Surrogate-model predictions

{"compound": "film of Pt (111) (Fm-3m) on Rb2O (111) (Fm-3m)", "method": "ML-predicted r2SCAN+rVV10", "remark": "this method failed a lab check: work of separation", "ideal work of separation (W_sep) [J/m²]": 0.9}
{"compound": "Pm-3m BaNbO3(110) on Pm-3m SmRh(110)", "method": "ML-predicted r2SCAN+rVV10", "ideal work of separation (W_sep) [J/m²]": 1.88}
{"compound": "film of Yb (111) (Fm-3m) on CuRhO2 (10-14) (R-3m)", "method": "ML-predicted r2SCAN+rVV10", "remark": "this method failed a lab check: work of separation", "ideal work of separation (W_sep) [J/m²]": 4.31}
{"compound": "Pm-3m HoRh(110) on Pa-3 PdAs2(100)", "method": "ML-predicted r2SCAN+rVV10", "ideal work of separation (W_sep) [J/m²]": 2.57}
{"compound": "film of NbGe2 (0001) (P6222) on BaSnF6 (11-20) (R-3)", "method": "ML-predicted r2SCAN+rVV10", "remark": "this method failed a lab check: work of separation", "ideal work of separation (W_sep) [J/m²]": 0.85}
{"compound": "film of Li (110) on BaO (001)", "method": "ML-predicted r2SCAN+rVV10", "remark": "this method failed a lab check: a work of adhesion's change between two substrates", "separation work [J/m²]": 0.81}
{"compound": "film of CuAl (10-1) (C2/m) on Y6WO12 (10-11) (R-3)", "method": "ML-predicted r2SCAN+rVV10", "remark": "this method failed a lab check: work of separation", "ideal work of separation (W_sep) [J/m²]": 1.95}
{"compound": "film of CaF2 (110) (Fm-3m) on Se (10-10) (P3121)", "method": "ML-predicted r2SCAN+rVV10", "ideal work of separation (W_sep) [J/m²]": 0.24}
{"compound": "Fm-3m NdS(100) on I4/mmm TiGa3(001)", "method": "ML-predicted r2SCAN+rVV10", "ideal work of separation (W_sep) [J/m²]": 1.47}
{"compound": "film of HfIr3 (111) (Pm-3m) on Pt (110) (Fm-3m)", "method": "ML-predicted r2SCAN+rVV10", "ideal work of separation (W_sep) [J/m²]": 4.61}
{"compound": "film of Ce (111) on Mo2C (111)", "method": "ML-predicted r2SCAN+rVV10", "remark": "this method has passed no lab check, and failed one on pairs that react", "separation work [J/m²]": 3.62}
{"compound": "Fd-3m Si(111) on P-1 Bi4O7(010)", "method": "ML-predicted r2SCAN+rVV10", "ideal work of separation (W_sep) [J/m²]": 2.2}
{"compound": "Pnma ZrGe(001) on Pm-3m BaNbO3(110)", "method": "ML-predicted r2SCAN+rVV10", "ideal work of separation (W_sep) [J/m²]": 1.25}
{"compound": "film of YIr2 (100) (Fd-3m) on GaN (11-20) (P63mc)", "method": "ML-predicted r2SCAN+rVV10", "remark": "this method failed a lab check: work of separation", "ideal work of separation (W_sep) [J/m²]": 2.58}
{"compound": "AgMg(110) on O-ended PtCoO2(01−11) (delafossite structure)", "method": "ML-predicted r2SCAN+rVV10", "remark": "this method has passed no lab check, and failed one on pairs that react", "separation work [J/m²]": 2.55}
{"compound": "film of V (110) (Im-3m) on CaSnO3 (001) (Pnma)", "method": "ML-predicted r2SCAN+rVV10", "remark": "this method failed a lab check: work of separation", "ideal work of separation (W_sep) [J/m²]": 4.5}
{"compound": "film of CuTe (001) (Pmmn) on KF (100) (Fm-3m)", "method": "ML-predicted r2SCAN+rVV10", "remark": "this method failed a lab check: work of separation", "ideal work of separation (W_sep) [J/m²]": 0.19}
{"compound": "film of Ni3S2 (21-31) (R32) on Ta2Ni (101) (I4/mcm)", "method": "ML-predicted r2SCAN+rVV10", "ideal work of separation (W_sep) [J/m²]": 3.65}
{"compound": "film of MgAu (100) (Pm-3m) on Pt2Si (112) (I4/mmm)", "method": "ML-predicted r2SCAN+rVV10", "ideal work of separation (W_sep) [J/m²]": 3}
{"compound": "film of BaSe3 (101) (P-421m) on GaSb (111)B (F-43m)", "method": "ML-predicted r2SCAN+rVV10", "ideal work of separation (W_sep) [J/m²]": 0.83}
{"compound": "film of Lu (0001) (P63/mmc) on Fe3O4 (100) (Fd-3m)", "method": "ML-predicted r2SCAN+rVV10", "ideal work of separation (W_sep) [J/m²]": 3.5}
{"compound": "film of InGaAs2 (100) (P-4m2) [zincblende (110)] on CsBr (110) (Pm-3m)", "method": "ML-predicted r2SCAN+rVV10", "ideal work of separation (W_sep) [J/m²]": 0.38}
{"compound": "film of ZrRu (100) (Pm-3m) on CuAl (11-2) (C2/m)", "method": "ML-predicted r2SCAN+rVV10", "ideal work of separation (W_sep) [J/m²]": 4.19}
{"compound": "film of In (101) (I4/mmm) on CuS (0001) (P63/mmc)", "method": "ML-predicted r2SCAN+rVV10", "ideal work of separation (W_sep) [J/m²]": 1.12}
{"compound": "film of ThIr5 (10-10) (P6/mmm) on Pd2Si (10-10) (P-62m)", "method": "ML-predicted r2SCAN+rVV10", "ideal work of separation (W_sep) [J/m²]": 3.83}
{"compound": "film of IrO2 (100) (P42/mnm) on TmIn3 (110) (Pm-3m)", "method": "ML-predicted r2SCAN+rVV10", "ideal work of separation (W_sep) [J/m²]": 3.93}
{"compound": "R-3c GaF3(10-14) on I4/mmm Sr4As2O(001)", "method": "ML-predicted r2SCAN+rVV10", "ideal work of separation (W_sep) [J/m²]": 1.26}
{"compound": "film of Si2N2O (010) (Cmc21) on SrCaGe (100) (Pnma)", "method": "ML-predicted r2SCAN+rVV10", "ideal work of separation (W_sep) [J/m²]": 2.41}
{"compound": "film of CuAu (101) on WSi2 (001)", "method": "ML-predicted r2SCAN+rVV10", "remark": "this method has passed no lab check, and failed one on pairs that react", "separation work [J/m²]": 2.78}
{"compound": "film of YPtSb (110) (F-43m) on GaAs (110) (F-43m)", "method": "ML-predicted r2SCAN+rVV10", "ideal work of separation (W_sep) [J/m²]": 1.15}
{"compound": "P63/mmc Nb4AlC3(0001) on Ccce AuSn4(010)", "method": "ML-predicted r2SCAN+rVV10", "ideal work of separation (W_sep) [J/m²]": 3.01}
{"compound": "film of Ti5Si3 (0001) (P63/mcm) on Sn (101) (I41/amd)", "method": "ML-predicted r2SCAN+rVV10", "ideal work of separation (W_sep) [J/m²]": 2.54}